These calculated values have been blurred a little, so none is exact

According to approximate HSE06, Fe_La with a neighbouring V_La in the -3 charge state in La2O3 (P-3m1) (hexagonal, unpaired electrons: 5) has a hopping barrier for long-range diffusion (within the (0 0 1) plane) of 1.21 eV. At the approximate r2SCAN level, F_N + V_N complex in ZrN (Fm-3m) (rock-salt) shows a migration energy (in all three dimensions) of 2.02 eV. According to approximate HSE06, F on the O site paired with a O vacancy in charge state +1 in MgO (Fm-3m) (rock-salt) (remark: At the highest saddle the closed shell isn't the lowest electronic state) has a migration barrier (in all three dimensions) of 4.37 eV. At the approximate HSE06 level, mobile interstitial Ta with charge +5 in TiO2 (anatase) (remark: In r2SCAN a form with the displaced host atom further from the guest, or the host further rearranged, lies up to 0.3 eV below the lowest compact form) shows a migration barrier (in all three dimensions) of 2.37 eV. According to approximate r2SCAN, Br_i in charge state -1 in crystalline InGaZnO4, with Ga and Zn ordered in rows (remark: r2SCAN's barrier changed by -0.40 eV from the smaller supercell to the larger, so it may not be converged in the cell's size; In r2SCAN another form that isn't compact lies up to 0.2 eV below the one that the barrier counts from) has a migration barrier (along [0 1 0]) of 1.35 eV. At the approximate r2SCAN level, substitutional Nb on the Hf sublattice diffusing with a Hf vacancy, q = -3 in monoclinic HfO2 shows a hopping barrier for long-range diffusion (along [0 0 1]) of 3.14 eV. According to approximate r2SCAN, W interstitial carrying total charge +6 in monoclinic ZrO2 (remark: r2SCAN's barrier changed by -0.81 eV from the smaller supercell to the larger, so it may not be converged in the cell's size; The r2SCAN search in 96 sites also met a path whose top is at only about 2.0 eV) has a diffusion barrier (along [1 0 1]) of 2.75 eV. According to approximate r2SCAN, Zn in interstitial configuration [0] in GaP (F-43m) (zinc-blende) has a hopping barrier for long-range diffusion (in all three dimensions) of 1.12 eV. According to approximate HSE06, Zr migration by the interstitial mechanism in BeO (P63mc) (wurtzite, charge +4) (remark: In r2SCAN a form with the displaced host atom further from the guest, or the host further rearranged, lies up to 0.1 eV below the lowest compact form) has a rate-limiting migration barrier (in all three dimensions) of 1.72 eV. According to approximate r2SCAN, Al_Ru bound to a nearest-neighbour Ru vacancy in Ru (hcp) has a migration barrier (in all three dimensions) of 2.41 eV.